ML-DFT (r2SCAN) gives orthorhombic Ta-Rh compound Ta2Rh in Pnma, no. 62 (remark: without LO-TO splitting) a highest zone-center phonon of 226 cm-1. ML-r²SCAN+rVV10 gives monoclinic H4NaO8SV in P2_1, no. 4 (remark: without LO-TO splitting) a highest zone-center phonon of 3572 cm-1. ML-r²SCAN+rVV10 gives triclinic NiH7C8ClO3 in P-1, no. 2 (remark: without LO-TO splitting) a highest zone-center phonon of 3319 cm-1. ML-r²SCAN+rVV10 gives trigonal Sr-Bi compound Sr3Bi2 in P-3m1, no. 164 (remark: without LO-TO splitting) a highest zone-center phonon of 129 cm-1. ML-DFT (r2SCAN) gives trigonal Hf2N2S in P-3m1, no. 164 (remark: without LO-TO splitting) a highest zone-center phonon of 616 cm-1. ML-PBE0 predicts that monoclinic GaO17S2SbTi4 in C2, no. 5 (remark: without LO-TO splitting) has a highest zone-center phonon of 1164 cm-1. ML-r²SCAN+U predicts that triclinic CCoO5 in P1, no. 1 (remark: without LO-TO splitting) has a highest zone-center phonon of 1618 cm-1. ML-r²SCAN+U gives K8Fe2O7 in P21/c (remark: without LO-TO splitting) a highest zone-center phonon of 648 cm-1. ML-DFT (r2SCAN) gives trigonal rubidium lutetium oxide RbLuO2 in P-3, no. 147 (remark: without LO-TO splitting) a highest zone-center phonon of 524 cm-1. ML-r²SCAN+U gives monoclinic CoK2O6Se2 in C2/m, no. 12 (remark: without LO-TO splitting) a highest zone-center phonon of 794 cm-1. ML-DFT (r2SCAN) predicts that orthorhombic CaGeO4Pb in P2_12_12_1, no. 19 (remark: without LO-TO splitting) has a highest zone-center phonon of 785 cm-1. ML-hybrid DFT (HSE06) predicts that Gd2Th3O9 in I-4m2 (remark: without LO-TO splitting) has a highest zone-center phonon of 603 cm-1. ML-DFT (r2SCAN) predicts that tetragonal Mn-Fe compound MnFe in P4/mmm, no. 123 (remark: without LO-TO splitting) has a highest zone-center phonon of 263 cm-1. ML-DFT (r2SCAN) predicts that Te2MoAs14Ir7 in R3m (remark: without LO-TO splitting) has a highest zone-center phonon of 298 cm-1. ML-DFT (r2SCAN) predicts that rhombohedral barium cobalt oxide Ba3Co2O9 in R-3c, no. 167 (remark: without LO-TO splitting) has a highest zone-center phonon of 727 cm-1. ML-DFT (r2SCAN) predicts that orthorhombic ordered AgIn0.5Al0.5Se0.5Te1.5 in Cmc2_1, no. 36 (remark: without LO-TO splitting) has a highest zone-center phonon of 345 cm-1. ML-r²SCANh predicts that BaLu2SiAg2Se4S4 in I222 (remark: without LO-TO splitting) has a highest zone-center phonon of 510 cm-1. ML-DFT (r2SCAN) gives monoclinic Y-Zr-Mo-Ru compound Y2Zr2Mo2Ru in Cm, no. 8 (remark: without LO-TO splitting) a highest zone-center phonon of 243 cm-1. ML-DFT (r2SCAN) predicts that monoclinic N3PTi in C2/c, no. 15 (remark: without LO-TO splitting) has a highest zone-center phonon of 1058 cm-1. ML-DFT (r2SCAN) predicts that monoclinic copper tantalum oxide Cu2Ta4O11 in C2/c, no. 15 (remark: without LO-TO splitting) has a highest zone-center phonon of 922 cm-1. ML-DFT (r2SCAN) gives PaGeO4Cl in C2/m (remark: without LO-TO splitting) a highest zone-center phonon of 900 cm-1. ML-r²SCAN+rVV10 gives triclinic bismuth palladium selenide Bi6PdSe in P1, no. 1 (remark: without LO-TO splitting) a highest zone-center phonon of 163 cm-1. ML-DFT (r2SCAN) predicts that Ba2Zr3WF20 in P1 (remark: without LO-TO splitting) has a highest zone-center phonon of 646 cm-1. ML-DFT (r2SCAN) gives triclinic BiF18Fr6K3Sb2 in P-1, no. 2 (remark: without LO-TO splitting) a highest zone-center phonon of 485 cm-1. ML-r²SCAN+rVV10 gives monoclinic BO3Sb in Cc, no. 9 (remark: without LO-TO splitting) a highest zone-center phonon of 1314 cm-1. ML-r²SCANh predicts that monoclinic Br4F2Fr2Si in C2/m, no. 12 (remark: without LO-TO splitting) has a highest zone-center phonon of 665 cm-1. ML-r²SCAN+U gives monoclinic iron gallium oxide Fe3GaO6 in Cm, no. 8 (remark: without LO-TO splitting) a highest zone-center phonon of 725 cm-1. ML-DFT (r2SCAN) gives Zn5Zr3F22 in P4mm (remark: without LO-TO splitting) a highest zone-center phonon of 644 cm-1. ML-r²SCAN+rVV10 predicts that rhombohedral cadmium tin selenide CdSn3Se4 in R-3m, no. 166 (remark: without LO-TO splitting) has a highest zone-center phonon of 161 cm-1. ML-r²SCAN+rVV10 gives triclinic C14H14O3S in P-1, no. 2 (remark: without LO-TO splitting) a highest zone-center phonon of 3166 cm-1. ML-DFT (r2SCAN) predicts that triclinic Cs6Pd2S6Si8Te15 in P1, no. 1 (remark: without LO-TO splitting) has a highest zone-center phonon of 596 cm-1. ML-DFT (r2SCAN) predicts that BiCdS2Cl in Pnma (remark: without LO-TO splitting) has a highest zone-center phonon of 309 cm-1.